Estimated by a model fitted to DFT

[ML-HSE06] monoclinic HfO2 (P21/c), V_Hf-O_i complex: fixed-charge binding energy (q = 0) = 1.94 eV